Estimates for ideal, clean interfaces

Crystal & Functional & Remark & Work of separation [J/m²] \\
\hline
Ni$_3$B(010) deposited on WN(0001) & estimated r2SCAN+rVV10 & - & 6.26 \\
Mo(110) deposited on YPt$_2$(111) & estimated r2SCAN+rVV10 & - & 4.19 \\
Fm-3m ZrO2(111) on P-3m1 SrMg2N2(0001) & estimated r2SCAN+rVV10 & - & 1.82 \\
Pm-3m FeNi3(111) on P-3m1 SrMg2As2(0001) & estimated r2SCAN+rVV10 & this method failed a lab check: work of separation & 1.63 \\
Pd(001) on MgF2(101) (rutile structure) & estimated r2SCAN+rVV10 & this method failed a lab check: a work of adhesion's change between two substrates & 0.61 \\
CuZn(110) on HfO2(101) (tetragonal zirconia structure) & estimated r2SCAN+rVV10 & this method failed a lab check: a work of adhesion's change between two substrates & 0.73 \\
SmRh(110) deposited on KDyS$_2$(10$\bar{1}$4) & estimated r2SCAN+rVV10 & this method failed a lab check: work of separation & 1.22 \\
Ta$_2$B(101) deposited on YbHg(110) & estimated r2SCAN+rVV10 & - & 2.62 \\
TaAs$_2$(10$\bar{1}$) deposited on BaAl$_2$Te$_4$(100) & estimated r2SCAN+rVV10 & this method failed a lab check: work of separation & 0.38 \\
Co(0001) in contact with CeO$_2$(110) & estimated r2SCAN+rVV10 & this method failed a lab check: a work of adhesion's change between two substrates & 1.61 \\
tetragonal YSi$_2$(103) deposited on ThNi$_2$(10$\bar{1}$0) & estimated r2SCAN+rVV10 & - & 4.09 \\
BaF$_2$(111) deposited on hexagonal ZnS(0001)A & estimated r2SCAN+rVV10 & - & 0.58 \\
Nb$_3$Ge(100) deposited on Y$_2$Si$_2$O$_7$(110) & estimated r2SCAN+rVV10 & this method failed a lab check: work of separation & 1.31 \\
Ir(100) deposited on FeAl$_6$(001) & estimated r2SCAN+rVV10 & - & 6.09 \\
TiNiSn(110) deposited on trigonal SiO$_2$(10$\bar{1}$1) & estimated r2SCAN+rVV10 & - & 2.38 \\
FeNi$_3$(110) deposited on GaAs(110) & estimated r2SCAN+rVV10 & this method failed a lab check: work of separation & 2.44 \\